Estimates, from a fitted model

Reminder to self: ML-estimated fundamental gap of In1.05Cu0.22Se2.78 = 1.0 electron-volts.

yeah Cs2Fe2As2O7 has an ML-estimated bandgap of 3.3 electronvolts

For comparison, NaYGa4S8 has an ML-estimated E_g of 3.3 electron-volts.

Lab notebook, p. 12: Cu2Zn0.92Cd0.08SnSe4, ML-estimated band gap = 1.1 eV

The ML-estimated band gap E_g of Ba1.8Cu0.2MnAg1.86Se2O2, for what it's worth, is 1.1 eV.

Parameter used for MgLa1.8Pr0.2O4 — ML-estimated band gap: 4.7 eV

The ML-estimated forbidden gap of BiRuO4 (room temperature) is 0.05 eV.

Students should remember that Bi0.99Sb1.01S3 has an ML-estimated band gap energy of 1.0 eV.

Li0.6615K0.0735Ga0.71Ge0.285S2 has an ML-estimated band-gap energy that is 3.49 eV.

IIRC the ML-estimated band gap of Si0.99Ge0.01 is around 1.08 eV.

The ML-estimated band gap of Cd0.9Ga0.1Se has a value of 1.5 eV.

As for K3Zn(BiO2)5, its ML-estimated band gap is 3.52 eV.